Surrogate-model predictions

We ran surrogate HSE06 on Zr on Al's site next to interstitial Cl in alpha-Al2O3 (R-3c) and found that its pairing energy ((Zr<sub>Al</sub>–Cl<sub>i</sub>)<sup>2-</sup> formed from Zr<sub>Al</sub><sup>-</sup> + Cl<sub>i</sub><sup>-</sup>, energy released on pairing) is 0.87 eV.
When a complex of a Ca-for-Ti substitution and a Si-for-Ti substitution in anatase TiO<sub>2</sub> is calculated with ML-HSE06, the pairing energy ((Ca<sub>Ti</sub>–Si<sub>Ti</sub>)<sup>0</sup> formed from Ca<sub>Ti</sub><sup>0</sup> + Si<sub>Ti</sub><sup>0</sup>, energy released on pairing) is 0.7 eV.
We ran ML-HSE06 on a complex of an Y-for-B substitution and an Y-for-B substitution in h-BN (remark: shallow levels aren't counted) and found that its ε(-/2-) − E<sub>v</sub> is 5.51 eV.
When a complex of an Al-for-C substitution and a Sc-for-Si substitution in 4H-SiC (P6<sub>3</sub>mc, hexagonal) is calculated with ML-estimated HSE06, the pairing energy (neutral pair from neutral constituents, energy released on pairing) is 1.43 eV.
When a vacancy of As next to interstitial K in zinc-blende GaAs (F-43m) is calculated with ML-estimated HSE06, the pairing energy ((V<sub>As</sub>–K<sub>i</sub>)<sup>0</sup> formed from V<sub>As</sub><sup>-</sup> + K<sub>i</sub><sup>+</sup>, energy released on pairing) is 0.91 eV.
When migration of the N<sub>O</sub>–V<sub>O</sub> pair in polar orthorhombic HfO<sub>2</sub> (Pca2<sub>1</sub>, orthorhombic) (charge state -1) is calculated with ML-HSE06, the migration barrier is 3.02 eV.
When Ca on Si's site next to Sc on Si's site in α-quartz SiO2 (P3221) is calculated with ML-predicted HSE06, the pairing energy ((Ca<sub>Si</sub>–Sc<sub>Si</sub>)<sup>2-</sup> formed from Ca<sub>Si</sub><sup>-</sup> + Sc<sub>Si</sub><sup>-</sup>, energy released on pairing) is -0.14 eV.
We ran ML-estimated r²SCAN on Ga<sub>i</sub> migration in ZnSe (charge state +3) and found that its migration barrier is 1.2 eV.
When a complex of a K-for-Ga substitution and a Be interstitial in monoclinic Ga<sub>2</sub>O<sub>3</sub> is calculated with ML-estimated HSE06, the pairing energy ((K<sub>Ga</sub>–Be<sub>i</sub>)<sup>+</sup> formed from K<sub>Ga</sub><sup>-</sup> + Be<sub>i</sub><sup>2+</sup>, energy released on pairing) is 1.6 eV.
When a complex of a Mg-for-Si substitution and a S-for-N substitution in β-Si<sub>3</sub>N<sub>4</sub> is calculated with surrogate HSE06, the pairing energy ((Mg<sub>Si</sub>–S<sub>N</sub>)<sup>0</sup> formed from Mg<sub>Si</sub><sup>-</sup> + S<sub>N</sub><sup>+</sup>, energy released on pairing) is 1.42 eV.
When Be on Zn's site next to Ge on Zn's site in wurtzite ZnO (P63mc) is calculated with ML-predicted HSE06, the pairing energy ((Be<sub>Zn</sub>–Ge<sub>Zn</sub>)<sup>0</sup> formed from Be<sub>Zn</sub><sup>0</sup> + Ge<sub>Zn</sub><sup>0</sup>, energy released on pairing) is 0.15 eV.
We ran ML-HSE06 on a complex of an Al-for-Zr substitution and a Zr-site vacancy in m-ZrO<sub>2</sub> and found that its pairing energy ((Al<sub>Zr</sub>–V<sub>Zr</sub>)<sup>3-</sup> formed from Al<sub>Zr</sub><sup>-</sup> + V<sub>Zr</sub><sup>2-</sup>, energy released on pairing) is 0.7 eV.
We ran ML-estimated HSE06 on a complex of a Ga-site vacancy and a C interstitial in GaN and found that its pairing energy (Fermi level at the valence band maximum, energy released on pairing) is 3.63 eV.
We ran ML-estimated HSE06 on Sn on Al's site next to interstitial Cl in wurtzite AlN (P63mc) and found that its pairing energy ((Sn<sub>Al</sub>–Cl<sub>i</sub>)<sup>0</sup> formed from Sn<sub>Al</sub><sup>+</sup> + Cl<sub>i</sub><sup>-</sup>, energy released on pairing) is 0.94 eV.
We ran ML-estimated HSE06 on a complex of a Na-for-In substitution and a Sn-for-In substitution in bixbyite In<sub>2</sub>O<sub>3</sub> (Ia-3, cubic) (remark: shallow levels aren't counted) and found that its E<sub>c</sub> − ε(0/-) is 1.87 eV.
When a complex of a Fe interstitial and a Mn interstitial in Si is calculated with ML-estimated HSE06, the pairing energy ((Fe<sub>i</sub>–Mn<sub>i</sub>)<sup>0</sup> formed from Fe<sub>i</sub><sup>0</sup> + Mn<sub>i</sub><sup>0</sup>, energy released on pairing) is 0.57 eV.
When a complex of a Sr-for-Hf substitution and interstitial O in HfZrO<sub>4</sub> (Pc, monoclinic) (an ordered alloy) is calculated with surrogate HSE06, the pairing energy ((Sr<sub>Hf</sub>–O<sub>i</sub>)<sup>0</sup> formed from Sr<sub>Hf</sub><sup>0</sup> + O<sub>i</sub><sup>0</sup>, energy released on pairing) is 1.46 eV.
When W<sub>i</sub> migration in zircon-type HfSiO<sub>4</sub> (I4<sub>1</sub>/amd, tetragonal) (charge state +1) is calculated with ML-r²SCAN, the migration barrier is 1.08 eV.
We ran estimated HSE06 on a complex of an Ag-for-Zn substitution and a Hf-for-Zn substitution in ZnTe and found that its pairing energy ((Ag<sub>Zn</sub>–Hf<sub>Zn</sub>)<sup>-</sup> formed from Ag<sub>Zn</sub><sup>-</sup> + Hf<sub>Zn</sub><sup>0</sup>, energy released on pairing) is 0.11 eV.